Predictions of a model fitted to DFT

With ML-r²SCAN+rVV10, we obtain for a (001)-oriented surface of Li2CuVSe4 (P-42m) (from the bulk band edges) an E_vac − E_VBM of 4.64 eV.

With ML-hybrid DFT (HSE06), we obtain for a (010)-oriented surface of CaSi3Bi2P6 (P21/c) (from the bulk band edges) an E_vac − E_VBM of 4.64 eV.

With ML-DFT (r2SCAN), we obtain for the (010) surface of SnO2 (Pbcn) (from the bulk band edges) an E_vac − E_VBM of 7.84 eV.

With ML-r²SCAN+rVV10, we obtain for a (101)-oriented surface of TiS3 (titanium trisulfide) (P21/m) (from the bulk band edges) an E_vac − E_VBM of 5.40 eV.

Calculations on a (001)-oriented surface of SrRuO4 (P21/c) (from the bulk band edges) with ML-DFT (r2SCAN) yield an E_vac − E_VBM of 5.67 eV.

Calculations on a (10-14)-oriented surface of GaBO3 (gallium borate) (R-3c) (from the bulk band edges) with ML-hybrid DFT (HSE06) yield an E_vac − E_VBM of 9.35 eV.

Calculations on a (10-10)-oriented surface of BiH3 (P-3c1) (from the bulk band edges) with ML-hybrid DFT (HSE06) yield an E_vac − E_VBM of 5.28 eV.

Calculations on a (310)-oriented surface of YAcO4 (C2/c) (from the bulk band edges) with ML-hybrid DFT (HSE06) yield an E_vac − E_VBM of 6.08 eV.

With ML-DFT (r2SCAN), we obtain for a (10-14)-oriented surface of MgCO3 (magnesium carbonate) (R-3c) (from the bulk band edges) an E_vac − E_VBM of 7.66 eV.

With ML-hybrid DFT (HSE06), we obtain for a (112)-oriented surface of Bi2MgS4 (Pnma) (from the bulk band edges) an E_vac − E_VBM of 6.18 eV.

Calculations on the (102) surface of YCuO2 (Pnma) (from the bulk band edges) with ML-r²SCAN+rVV10 yield an E_vac − E_VBM of 4.48 eV.

Calculations on a (010)-oriented surface of Cs6Zn2O5 (Cm) (from the bulk band edges) with ML-hybrid DFT (HSE06) yield an E_vac − E_VBM of 2.85 eV.

With ML-hybrid DFT (HSE06), we obtain for a (110)-oriented surface of LiMoSbO6 (Pbcn) (from the bulk band edges) an E_vac − E_VBM of 9.42 eV.

Calculations on a (100)-oriented surface of BaU2O7 (barium diuranate) (I41/amd) (from the bulk band edges) with ML-hybrid DFT (HSE06) yield an E_vac − E_VBM of 7.37 eV.

With ML-r²SCAN+rVV10, we obtain for a (120)-oriented surface of SnSiTe3 (P21/c) (from the bulk band edges) an E_vac − E_VBM of 4.92 eV.

Calculations on a (001)-oriented surface of Na2Tl2PtO6 (P-1) (from the bulk band edges) with ML-DFT (r2SCAN) yield an E_vac − E_VBM of 3.74 eV.

With ML-DFT (r2SCAN), we obtain for a (11-1)-oriented surface of Bi2ZrTiO7 (P1) (from the bulk band edges) an E_vac − E_VBM of 6.23 eV.

With ML-hybrid DFT (HSE06), we obtain for a (021)-oriented surface of BaPbSn2O6 (Cmcm) (from the bulk band edges) an E_vac − E_VBM of 5.91 eV.

Calculations on a (11-20)-oriented surface of K2S2N6 (P63mc) (from the bulk band edges) with ML-DFT (r2SCAN) yield an E_vac − E_VBM of 5.44 eV.

With ML-DFT (r2SCAN), we obtain for a (12-32)-oriented surface of Mo2Sb2O11 (R-3m) (from the bulk band edges) an E_vac − E_VBM of 9.23 eV.

Calculations on a (100)-oriented surface of RbCdBr3 (rubidium cadmium bromide) (Pnma) (from the bulk band edges) with ML-hybrid DFT (HSE06) yield an E_vac − E_VBM of 7.51 eV.

With ML-hybrid DFT (HSE06), we obtain for a (10-1)-oriented surface of NiV2MoO9 (C2/m) (from the bulk band edges) an E_vac − E_VBM of 9.20 eV.

With ML-hybrid DFT (HSE06), we obtain for the (11-20) surface of MgHgS2 (R-3m) (from the bulk band edges) an E_vac − E_VBM of 6.42 eV.

Calculations on the (101) surface of In4SiSb2Se (I-42m) (from the bulk band edges) with ML-r²SCAN+rVV10 yield an E_vac − E_VBM of 4.86 eV.

With ML-hybrid DFT (HSE06), we obtain for a (1-11)-oriented surface of C20H24P2O14Rb2 (P-1) (from the bulk band edges) an E_vac − E_VBM of 6.66 eV.

Calculations on a (012)-oriented surface of Sc2WN4 (P21/m) (from the bulk band edges) with ML-DFT (r2SCAN) yield an E_vac − E_VBM of 5.27 eV.

With ML-r²SCAN+rVV10, we obtain for a (102)-oriented surface of Ag2MgGeTe4 (I-42m) (from the bulk band edges) an E_vac − E_VBM of 5.39 eV.

Calculations on a (110)-oriented surface of CrF2 (chromium(II) fluoride) (Pnnm) (from the bulk band edges) with ML-hybrid DFT (HSE06) yield an E_vac − E_VBM of 6.47 eV.

With ML-hybrid DFT (HSE06), we obtain for the (100) surface of SrCo2Nb2O9 (Cmc21) (from the bulk band edges) an E_vac − E_VBM of 8.44 eV.

With ML-r²SCAN+rVV10, we obtain for a (105)-oriented surface of HgGe2Br5 (I-4m2) (from the bulk band edges) an E_vac − E_VBM of 6.14 eV.

With ML-r²SCAN+rVV10, we obtain for a (001)-oriented surface of C21H15FO (C2) (from the bulk band edges) an E_vac − E_VBM of 5.28 eV.

With ML-hybrid DFT (HSE06), we obtain for a (101)-oriented surface of Ba3Al2P4 (C2/c) (from the bulk band edges) an E_vac − E_VBM of 3.72 eV.